compound  symmetry  theory  result
ZnSr₂Sn₃N₆  C222, orthorhombic  ML-r2SCAN meta-GGA  electronic dielectric permittivity εel (r2SCAN meta-GGA) 6.44
Ho₂SiO₄S  Pbcm, orthorhombic  ML-r2SCAN meta-GGA  ε∞ 4.45